Estimated by a model fitted to DFT

| formula | method | remark | result |
|---|---|---|---|
| Pm-3m Po (100) grown on P6₃/mmc MoSe₂ (0001) | ML-estimated r2SCAN+rVV10 | this method failed a lab check: work of separation | ideal work of separation (W_sep) 0.44 J/m2 |
| La (111)/TiO₂ (001) (brookite structure) | ML-estimated r2SCAN+rVV10 | this method failed a lab check: a work of adhesion's change between two substrates | separation work 2.14 J/m2 |
| Fm-3m Ir (111) grown on Fm-3m RbBr (110) | ML-estimated r2SCAN+rVV10 | this method failed a lab check: work of separation | ideal work of separation (W_sep) 0.61 J/m2 |
| P6₃/mmc Nb₂GaC (0001) grown on Fm-3m SrF₂ (110) | ML-estimated r2SCAN+rVV10 | this method failed a lab check: work of separation | ideal work of separation (W_sep) 0.55 J/m2 |
| Pnma Ir₃Si₄ (100) grown on P6₃mc InN (10-10) | ML-estimated r2SCAN+rVV10 | this method failed a lab check: work of separation | ideal work of separation (W_sep) 3.46 J/m2 |
| Pm-3m Ti₃AlN (110) grown on P6₃/mmc InGaO₃ (10-10) | ML-estimated r2SCAN+rVV10 | this method failed a lab check: work of separation | ideal work of separation (W_sep) 3.29 J/m2 |
| P4/mmm BaNb₄O₆ (001) grown on P4/mmm CoPt (001) | ML-estimated r2SCAN+rVV10 | - | ideal work of separation (W_sep) 1.96 J/m2 |
| Fm-3m Cu(100) on P6/mmm ZrB2(11-20) | ML-estimated r2SCAN+rVV10 | - | ideal work of separation (W_sep) 3.64 J/m2 |
| Fd-3m HfW₂ (100) grown on Pm-3m AuZn (111) | ML-estimated r2SCAN+rVV10 | - | ideal work of separation (W_sep) 4.05 J/m2 |
| Fd-3m ScNi₂ (111) grown on P6₃/mcm Y₅Si₃ (10-10) | ML-estimated r2SCAN+rVV10 | - | ideal work of separation (W_sep) 3.49 J/m2 |
| Cmmm Ta5B6(010) on I-42m V3S(110) | ML-estimated r2SCAN+rVV10 | - | ideal work of separation (W_sep) 4.8 J/m2 |
| Pmmn Ag3Sn(001) on P6/mmm HfB2(10-11) | ML-estimated r2SCAN+rVV10 | - | ideal work of separation (W_sep) 2.08 J/m2 |